Surrogate-model predictions

estimated r2SCAN+rVV10 run on hexagonal manganese arsenide (10-10)/orthorhombic lanthanum gallate (001) stack (remark: this method failed a lab check: work of separation) finished: separation work = 1.14 J/m2
estimated r2SCAN+rVV10 run on monoclinic tantalum trisulfide (10-1)/tetragonal cobalt distannide (101) stack finished: separation work = 0.35 J/m2
estimated r2SCAN+rVV10 run on hexagonal technetium(0001)/tetragonal SmSF(001) stack (remark: this method failed a lab check: work of separation) finished: separation work = 1.92 J/m2
estimated r2SCAN+rVV10 run on orthorhombic lanthanum borate (101)/monoclinic bismuth vanadate (010) stack finished: separation work = 1.01 J/m2
estimated r2SCAN+rVV10 run on orthorhombic strontium yttrium oxide (100)/orthorhombic zinc chloride (110) stack finished: separation work = 0.7 J/m2
estimated r2SCAN+rVV10 run on P-3m1 SrMg2Sb2(0001) on P42/mnm ZnF2(101) finished: separation work = 0.91 J/m2
estimated r2SCAN+rVV10 run on hexagonal yttrium disilicide (10-11)/tetragonal Nb3Si(100) stack finished: separation work = 3.16 J/m2
estimated r2SCAN+rVV10 run on hexagonal nickel arsenide (10-10)/trigonal Ti3O(0001) stack finished: separation work = 3.72 J/m2
estimated r2SCAN+rVV10 run on hexagonal ruthenium(10-10)/orthorhombic Ca3Ti2O7(100) stack (remark: this method failed a lab check: work of separation) finished: separation work = 1.46 J/m2
estimated r2SCAN+rVV10 run on cubic boron phosphide (110)/hexagonal tungsten diselenide (0001) stack finished: separation work = 0.32 J/m2
estimated r2SCAN+rVV10 run on cubic platinum(111)/orthorhombic beryllium silicon nitride (100) stack (remark: this method failed a lab check: work of separation) finished: separation work = 3.09 J/m2
estimated r2SCAN+rVV10 run on cubic titanium nitride (100)/monoclinic boron carbide (010) stack (remark: this method failed a lab check: work of separation) finished: separation work = 2.24 J/m2
estimated r2SCAN+rVV10 run on trigonal Co2AlSi2(11-20)/cubic potassium(110) stack finished: separation work = 1.12 J/m2
estimated r2SCAN+rVV10 run on orthorhombic potassium peroxide (111)/hexagonal sodium antimonide (0001) stack finished: separation work = 0.47 J/m2
estimated r2SCAN+rVV10 run on cubic silver(110)/tetragonal MnPd(001) stack finished: separation work = 2.52 J/m2
estimated r2SCAN+rVV10 run on Pm-3m ScPt3(100) on Pm-3m HfRu(100) finished: separation work = 5.73 J/m2
estimated r2SCAN+rVV10 run on trigonal zirconium ditelluride (0001)/tantalum nitride (10-10) [P-6m2] stack finished: separation work = 0.41 J/m2
estimated r2SCAN+rVV10 run on hexagonal zirconium monotelluride (10-11)/tetragonal lutetium orthovanadate (110) stack (remark: this method failed a lab check: work of separation) finished: separation work = 1.69 J/m2
estimated r2SCAN+rVV10 run on cubic vanadium(110)/hexagonal cadmium sulfide (10-10) stack (remark: this method failed a lab check: work of separation) finished: separation work = 2.15 J/m2
estimated r2SCAN+rVV10 run on Ce(001) on Sr-ended SrZrO3(010) (orthorhombic perovskite structure) (remark: this method failed a lab check: a work of adhesion's change between two substrates) finished: ideal work of separation (W_sep) = 1.22 J/m2
estimated r2SCAN+rVV10 run on P6/mmm YSi2(10-10) on Pbca ZnSb(001) (remark: this method failed a lab check: work of separation) finished: separation work = 0.86 J/m2
estimated r2SCAN+rVV10 run on tetragonal terbium phosphate (110)/cubic barium fluoride (111) stack finished: separation work = 0.7 J/m2
estimated r2SCAN+rVV10 run on orthorhombic cobalt digermanide (201)/tetragonal Cr5B3(001) stack finished: separation work = 4.49 J/m2
estimated r2SCAN+rVV10 run on orthorhombic Pd7Se4(010)/tetragonal Nb3Si(110) stack finished: separation work = 3.97 J/m2
estimated r2SCAN+rVV10 run on tetragonal thorium oxytelluride (001)/cubic cesium auride (110) stack finished: separation work = 0.34 J/m2
estimated r2SCAN+rVV10 run on Fm-3m KI(100) on I41/a SrMoO4(001) finished: separation work = 0.26 J/m2
estimated r2SCAN+rVV10 run on tungsten(110) [Im-3m]/orthorhombic YGe3(001) stack finished: separation work = 3.46 J/m2
estimated r2SCAN+rVV10 run on tin(100) in contact with strontium molybdate(IV) (110) (remark: this method has passed no lab check, and failed one on pairs that react) finished: ideal work of separation (W_sep) = 1.04 J/m2
estimated r2SCAN+rVV10 run on cubic mercury polonide (100)/rhombohedral aluminum fluoride (01-12) stack (remark: this method failed a lab check: work of separation) finished: separation work = 0.36 J/m2
estimated r2SCAN+rVV10 run on cubic HoMg(100)/orthorhombic Ir2Si(001) stack finished: separation work = 4.11 J/m2
estimated r2SCAN+rVV10 run on Pnma Ru2Si(100) on I-4 Zr3Te(101) finished: separation work = 4.17 J/m2
estimated r2SCAN+rVV10 run on rhombohedral bismuth triiodide (0001)/rhombohedral strontium nitride bromide (0001) stack finished: separation work = 0.17 J/m2